Estimates, from a fitted model

Columns: ML-estimated enthalpy of formation ΔH_f [eV/atom]; ML-estimated temperature of fusion [K]; ML-estimated atomic volume [Å³]; ML-estimated thermal conductivity k [W/m·K]
SbTe (P3̄m1), -0.12 845 31.8 1.05
BaTe2S5, -0.63 821 27.3 0.87
ErCr₂Fe₁₀, -0.01 1539 12.98 8.6
ordered Rb₁.₅Na₀.₅WO₄, -2.3 1122 18.54 1.20
Sr₃Co₂O₅Br₂, -2.3 1520 16.34 2.35
Ti₀.₂₆Mg₀.₇₄N, -1.2 1858 11.63 7.7
Ni₂AsHPtS₇, -0.34 915 18.47 2.56
NiEu₄O₇, -3.0 2100 13.12 4.00
Cr₂O (Pn3̄m), -1.1 1908 10.70 11.5
Cs3K2PdCl7, -1.9 777 32.9 0.59
NbAl₀.₇₈Cu₁.₂₂, -0.27 1601 14.62 17.8
MgIr, -0.31 1762 15.03 102
RbAgS, -0.79 1007 27.3 0.81
Hg(FeO₂)₂, -1.3 1387 12.11 4.39
Ge₀.₉₉In₀.₀₁Se₂, -0.34 945 27.7 2.46
LaCo (Cmcm), -0.09 1106 23.1 9.9
PdBr4 (Pnma), -0.27 425 28.6 1.64
Dy₂Zr₂O₇ (Fm3̄m), -3.8 2590 13.15 1.95
KPrI4, -1.7 819 43.3 0.50
Na₂Pd, -0.13 753 23.1 89
Ag₀.₂₅Cs₀.₇₅GaS₂, -1.1 1074 28.2 0.76
Y2Sc4Os, -0.23 1398 24.8 1.81
K₂RuCl₆, -1.5 702 25.8 0.92
Rb₂NaGdCl₆, -2.4 1005 29.9 0.97
Y₂Re₂O₇, -2.7 2146 12.15 4.01
Cs₇Dy₂Cl₁₃, -2.5 1118 38.2 0.64
Ag₃P, 0.03 953 17.45 26.3
Cs₉Na₄W₆ClO₂₈, -2.2 1098 19.36 1.03
YNi₃Si₉, -0.41 1472 14.70 21.4
Y₃Mg₂Cl₁₃, -2.5 870 27.0 1.52
K₆Ba₂P₂Pd₃F₃₂, -2.7 676 15.65 0.86
SrCe₀.₉₇Y₀.₀₃O₂.₉₇₅, -3.5 2206 15.69 3.37